Sr2Li6TcGe3N9 (#1) was studied in ML-r2SCAN meta-GGA, where its hole eff. mass equals 4.7 m₀.